ML-DFT-r2SCAN gives BaSrPtZn (space group F-43m) an unscreened Drude plasma frequency ħω_p of 3.58 eV.
ML-DFT-r2SCAN gives EuHf2 (space group P-3m1) an unscreened Drude plasma frequency ħω_p of 2.49 eV.